Estimated by a model fitted to DFT

Within estimated r2SCAN+rVV10, Pm-3m Pd3Sn(110) on Cmcm YGe3(010) is found to have a work of separation of 3.78 J/m².
IrGe(101) [Pnma] with a NdGa₂(0001) [P6/mmm] overlayer was studied in estimated r2SCAN+rVV10, where its work of separation equals 3.32 J/m².
Within estimated r2SCAN+rVV10, Ag₂F(101̄0) [P3̄m1] with a VNi₃(101) [I4/mmm] overlayer is found to have a work of separation of 3.1 J/m².
CaHBr(001) [P4/nmm] with a TaON(111) [P2₁/c] overlayer was studied in estimated r2SCAN+rVV10, where its work of separation equals 0.35 J/m².
Pna21 BeSiN2(100) on C2/c Nb2O5(100) was studied in estimated r2SCAN+rVV10, where its work of separation equals 2.48 J/m².
Within estimated r2SCAN+rVV10, Fm-3m YH2(111) on P6/mmm ScB2(0001) is found to have a work of separation of 3.41 J/m².
Li₂Te(110) [Fm3̄m] with a NiSb(101̄1) [P6₃/mmc] overlayer was studied in estimated r2SCAN+rVV10 (remark: this method failed a lab check: work of separation), where its work of separation equals 0.85 J/m².
GeO₂(101̄1) [P3₁21] with a LiCl(100) [Fm3̄m] overlayer was studied in estimated r2SCAN+rVV10, where its work of separation equals 0.89 J/m².
Within estimated r2SCAN+rVV10, Ti₂N(110) [P4₂/mnm] with a TaSe₃(102̄) [P2₁/m] overlayer is found to have a work of separation of 3.18 J/m².
Cmcm CaTi2O4(001) on Im-3m W(110) was studied in estimated r2SCAN+rVV10, where its work of separation equals 2.29 J/m².
NbP(101) [I4₁md] with a Pt(100) [Fm3̄m] overlayer was studied in estimated r2SCAN+rVV10, where its work of separation equals 4.74 J/m².
Within estimated r2SCAN+rVV10, BiOBr(001) [P4/nmm] with a CaAg(001) [Cmcm] overlayer (remark: this method failed a lab check: work of separation) is found to have a work of separation of 0.7 J/m².
Within estimated r2SCAN+rVV10, YN(100) [Fm3̄m] with a Cr₂O₃(101̄1) [R3̄c] overlayer is found to have a work of separation of 1.99 J/m².
Within estimated r2SCAN+rVV10, Im-3m Ir3Ge7(100) on P-6m2 WC(10-10) is found to have a work of separation of 2.94 J/m².
ScNi₂(111) [Fd3̄m] with a NiS(101̄1) [R3m] overlayer was studied in estimated r2SCAN+rVV10, where its work of separation equals 3.57 J/m².
Al₅C₃N(0001) [P6₃/mmc] with a MgRh₂O₄(111) [Fd3̄m] overlayer was studied in estimated r2SCAN+rVV10, where its work of separation equals 2.16 J/m².
Within estimated r2SCAN+rVV10, Ti₅Al₂C₃(0001) [R3̄m] with a PtSi(100) [Pnma] overlayer is found to have a work of separation of 4.39 J/m².
P2/c GdTaO4(001) on R-3c LaAlO3(10-14) was studied in estimated r2SCAN+rVV10, where its work of separation equals 1.7 J/m².
Within estimated r2SCAN+rVV10, Cmcm TiSi2(001) on Pm-3m ZrRh3(100) is found to have a work of separation of 4.87 J/m².
Mg₄Ta₂O₉(0001) [P3̄c1] with a Ta₂C(0001) [P3̄m1] overlayer was studied in estimated r2SCAN+rVV10 (remark: this method failed a lab check: work of separation), where its work of separation equals 2.54 J/m².
Mo₂N(101) [I4₁/amd] with a TaN(100) [Fm3̄m] overlayer was studied in estimated r2SCAN+rVV10, where its work of separation equals 3.92 J/m².
F-43m AlSb(110) on I-42m Cu2ZnSiTe4(110) was studied in estimated r2SCAN+rVV10, where its work of separation equals 0.73 J/m².
SrMoO₄(112) [I4₁/a] with a FeNi₃(110) [Pm3̄m] overlayer was studied in estimated r2SCAN+rVV10 (remark: this method failed a lab check: work of separation), where its work of separation equals 1.24 J/m².
Within estimated r2SCAN+rVV10, the SrMoO₃(110) (cubic perovskite type)/Pt(111) interface (remark: this method has passed no lab check, and failed one on pairs that react) is found to have a work of separation of 2 J/m².